# Predictions of a model fitted to DFT for known or invented materials (not calculations)

ML-RPBE predicts that Ru₄VAs₄(110) (I4/m) has an adsorption energy of OH by RPBE of 0.0 eV.
an ML model of the study of adsorption in HSE06+D4 (starting from r2SCAN+rVV10's structures) predicts that Y₂Hf₂TiInCS(211) (Fm-3m) has an adsorption energy of H by HSE06+D4 of -1.3 eV.
an ML model of the study of adsorption in HSE06 (starting from r2SCAN's structures) predicts that LuSe₇(211) (Fm-3m) has an adsorption energy of CO by HSE06 of -0.4 eV.
ML-RPBE predicts that LiCeCu₂Sb₂(11-21) (P-3m1) has an adsorption energy of S by RPBE of -1.9 eV.
ML-BEEF-vdW, on RPBE's structures predicts that HoBeFe₅Si₂(10-14) (R-3m) has an adsorption energy of H by BEEF-vdW of -0.7 eV.
ML-RPBE gives Hf₃Ti₃MnMo(111) (P4/mmm) an adsorption energy of H by RPBE of -0.9 eV.
an ML model of the study of adsorption in HSE06+D4 (starting from r2SCAN+rVV10's structures) gives Tm₁₀Sb₁₉(001) (P4₂/n) an adsorption energy of S by HSE06+D4 of -1.2 eV.
an ML model of the study of adsorption in HSE06 (starting from r2SCAN's structures) gives Ba₃MoO₆(100) (C2/m) an adsorption energy of CO by HSE06 of -0.9 eV.
an ML model of the study of adsorption in HSE06+D4 (starting from r2SCAN's structures) predicts that Ca₂AlCrO₅(211) (Ima2) has an adsorption energy of F by HSE06+D4 of -2.1 eV.
ML-RPBE gives Ta₂Zr₃N₄(10-13) (P-3m1) an adsorption energy of H by RPBE of -1.2 eV.
an ML model of the study of adsorption in HSE06 (starting from r2SCAN's structures) gives CaPd₄Mg₂(211) (P4₂/mnm) an adsorption energy of CO by HSE06 of -1.5 eV.
ML-RPBE predicts that the (101) surface of MgNiAu (Imma) has an adsorption energy of H by RPBE of -0.4 eV.
an ML model of the study of adsorption in HSE06+D4 (starting from r2SCAN+rVV10's structures) predicts that GaSb(110) (F-43m) has an adsorption energy of CO by HSE06+D4 of -0.4 eV.
ML-RPBE gives Ru₃Rh(20-1) (C2/m) an adsorption energy of H by RPBE of -0.5 eV.
ML-RPBE predicts that MnCoPdGa(100) (P4₂/mmc) has an adsorption energy of H by RPBE of -0.5 eV.
an ML model of the study of adsorption in HSE06+D4 (starting from r2SCAN's structures) predicts that Hf₂ZnSb₃(101) (P-4m2) has an adsorption energy of OH by HSE06+D4 of -1.7 eV.
an ML model of the study of adsorption in HSE06+D4 (starting from r2SCAN's structures) predicts that Ca₃Cu₄Ga₇(123) (Immm) has an adsorption energy of H by HSE06+D4 of -0.4 eV.
ML-DFT-r2SCAN gives Ca₂PdCu₂(010) (Cmcm) an adsorption energy of H by r2SCAN of -0.5 eV.
an ML model of the study of adsorption in HSE06+D4 (starting from r2SCAN's structures) gives Ba₂GaSbO₆(310) (I4/m) an adsorption energy of H by HSE06+D4 of -0.9 eV.
ML-RPBE predicts that TiAl₃(001) (I4/mmm) has an adsorption energy of OH by RPBE of -1.2 eV.
ML-RPBE gives the (001) surface of YMnSi (Pnma) an adsorption energy of N by RPBE of -1.7 eV.
ML-RPBE gives OGeSi(110) (F-43m) an adsorption energy of CO by RPBE of -0.5 eV.
ML-DFT-r2SCAN predicts that the (103) surface of Mn2PaO6 (I4/mmm) has an adsorption energy of H by r2SCAN of -1.5 eV.
ML-RPBE predicts that the (111) surface of MnAgZn3 (Cmcm) has an adsorption energy of H by RPBE of 0.1 eV.
ML-DFT-r2SCAN predicts that Sc₃GeB(100) (Pmmm) has an adsorption energy of O by r2SCAN of -3.8 eV.
ML-RPBE predicts that AgRh₂Ge(110) (Fm-3m) has an adsorption energy of H by RPBE of -0.4 eV.
ML-RPBE gives Hf₄CH₃(11-20) (R-3m) an adsorption energy of H by RPBE of -0.9 eV.
ML-DFT-r2SCAN predicts that YCuGe(101) (P4/nmm) has an adsorption energy of H by r2SCAN of -0.9 eV.
ML-RPBE gives the (11-20) surface of PrNdTe2 (P-3m1) an adsorption energy of CO by RPBE of -0.8 eV.
ML-RPBE gives Rh₄Ge₅(210) (Pbca) an adsorption energy of H by RPBE of -0.1 eV.
ML-RPBE predicts that Hf₂TiN₃(001) (I4/mmm) has an adsorption energy of S by RPBE of -1.0 eV.
ML-RPBE gives Ba₇Mg₁₆In₈SnIr₈(001) (Cm) an adsorption energy of H by RPBE of -0.4 eV.